rhombohedral antimony telluride (0001) on top of monoclinic magnesium tungstate (110)
functional: ML-r2SCAN+rVV10
remark: this method failed a lab check
work of interfacial separation: 0.24 J/m2